Read every value below as a machine-learned estimate of what the stated method would give, not as a calculation or measurement. Some random noise has been added.

In ML-predicted r2SCAN, the segregation energy (energy change on moving the dopant from inside the semiconductor to its most stable interface site) associated with a single S atom replacing Ge at the junction of Gd5Si3 (relaxed from COD 1533596) and Ge(111) (remark: an idealized interface) is -5.7 eV.
The ML-predicted r2SCAN minimum segregation energy (interface minus semiconductor interior, at the most favourable site) for substitutional Bi on the Ge site located at the Ge(111)/Er5Si3 boundary (remark: an idealized interface) is -2.4 eV.
The ML-predicted r2SCAN functional places the energy of segregation (dopant at the optimal interface site minus dopant in the semiconductor) for one Mo atom in an interstitial position at the boundary between SiGe(001) and a film of C49-TiSi2 (C49) (remark: an idealized interface) at about -2.4 eV.
This section concerns the C interstitial at the interface that Si(110) forms with Be (hcp) (remark: an idealized interface), whose energy of segregation (dopant at the optimal interface site minus dopant in the semiconductor) in ML-predicted r2SCAN is -3.19 eV.
With ML-predicted r2SCAN, the segregation energy (dopant energy at the best interface site minus that inside the semiconductor) for one Pt atom in an interstitial position at an interface site in the amorphous Y0.8Al0.2O1.5/Si(001) stack (remark: an idealized interface; a learned potential made the glass) is -1.3 eV.
For one Zn atom in place of a host Ge atom where W meets Ge(001) (remark: an idealized interface), the ML-predicted r2SCAN best-site segregation energy (interface minus semiconductor interior) is -0.50 eV.
